Estimates, from a fitted model

# ML-estimated lattice constant c [nm]; ML-estimated atomic volume [Å³]; ML-estimated bulk modulus [gigapascals]; ML-estimated thermal conductivity k [W/(m K)]; ML-estimated melting point [K]
Y2Zn6Si4Pt (R-3m), 2.112 17.31 98 20.2 1341
GaV3B4O12 (R32), 1.226 8.98 184 8.4 1653
Ga4Fe5O13F (P42/mbc), 0.948 10.50 187 6.0 1611
MgAg0.965Ni0.005Sb0.198Ge0.792 (I-4c2), 0.867 19.71 68 20.5 964
TbP2Ru2 (I4/mmm), 0.963 15.49 140 19.5 2101
Ag0.49Sb0.51 (P63/mmc), 0.841 23.1 60 23.6 705
IrSbTe (P4/nmm), 0.763 21.7 138 8.0 1785
Ge3.8Si0.2P2.65 (R-3m), 2.239 20.6 55 4.26 917
Hf2GeS (P63/mmc), 1.393 17.92 155 19.4 2144
Yb4I6O (P63mc), 0.864 33.6 27.0 0.70 1107
Nb1.93Zr0.07AlC (P63/mmc), 1.515 14.50 176 29.8 2357
Cs3Sb1.88Bi0.12Br9 (P-3m1), 0.965 38.1 12.9 0.296 939
GdTaRh7 (P63/mmc), 0.796 15.54 209 24.0 2051
YSi4Ru4 (I41/acd), 1.033 14.91 194 10.4 1992
Ho3TiAs5 (P63/mcm), 0.578 20.3 93 7.8 1878
La0.6Ce0.4Pt5 (P6/mmm), 0.586 18.18 183 19.7 2072
P3Zn2In4 (P63/mmc), 1.651 23.1 57 2.66 888
AlCr2B (P63/mmc), 1.150 10.92 174 26.0 1731
Sr2Mn2ZnAs2O2 (I4/mmm), 2.140 17.94 63 2.47 1575
Cs2MnW3O12 (P63), 1.068 15.75 64 1.27 1248
Zn0.98Li0.02O (P63mc), 0.602 12.01 139 27.7 2078
Gd2Cr3Si5 (P4/mnc), 0.578 16.00 116 3.97 1702
FeCo2F6 (P42/mnm), 0.505 11.80 101 3.54 1256
Fe0.33V0.2Cr0.8Se2 (P-3m1), 0.930 19.32 62 2.11 1301